Output of a DFT surrogate for real and hypothetical materials

crystal & space group & functional & elastic stiffness constant C12 [GPa] \\
\hline
Na10LaGe6RuN2 & No. 1 & ML-r2SCAN & 21 \\
ScV2C3 & No. 71 & ML-r2SCAN & 130 \\
AgRhSe2 & No. 166 & ML-r2SCAN & 47 \\
Mo2O2S & P-3m1 & ML-r2SCAN & 130 \\
C7H9Br4Hg2NO & No. 2 & ML-r2SCAN+rVV10 & 9 \\
K2BaMnMo2O8 & No. 164 & ML-r2SCAN+U & 63 \\
BaSr4Sn3 & No. 123 & ML-r2SCAN & 17 \\
Sc6Zn16Fe2GePt8 & No. 139 & ML-r2SCAN & 101 \\
Ti2Pt2Ag & No. 223 & ML-r2SCAN & 152 \\
Ca2Mg2O7 & No. 156 & ML-r2SCAN+U & 90 \\
YPd2Au4 & No. 139 & ML-r2SCAN & 133 \\
Ca2YCu2Al7 & No. 166 & ML-r2SCAN & 38 \\
IrPtZn2 & No. 123 & ML-r2SCAN & 149 \\
Ca5YGe3 & Cccm & ML-r2SCAN & 22 \\
Ta4Ti8Al8SnGe3Pt8 & No. 115 & ML-r2SCAN & 114 \\
Co12O13 & No. 1 & ML-r2SCAN+U & 126 \\
Ta6NbAl & No. 200 & ML-r2SCAN & 132 \\
CsTbSi3As4S14 & No. 19 & ML-r2SCAN & 8 \\
LaAg3Al2 & P6/mmm & ML-r2SCAN & 59 \\
Y5Ag2Si2 & No. 64 & ML-r2SCAN & 45 \\
Cs3Li2AcMo4O16 & No. 122 & ML-r2SCAN & 21 \\
Y3Ag2Al4 & No. 12 & ML-r2SCAN & 51 \\
GaMnAsO4 & No. 62 & ML-r2SCAN+U & 82 \\
Zr2Ni12N7 & No. 174 & ML-r2SCAN & 165 \\